A fitted model's guesses (not calculations)

Crystal  Symmetry  Method  Real permittivity ε′ at 633 nm
titanium aluminum arsenide Ti$_{6}$AlAs$_{2}$  No. 189  ML-DFT-r2SCAN  -3.6
intermetallic TiGa$_{2}$  No. 139  ML-DFT-r2SCAN  6.9